ML estimates for real and hypothetical materials (not simulated directly):

orthorhombic ZnAl5 (No. 65)
functional: ML-r2SCAN
elastic constant (C33): 138 GPa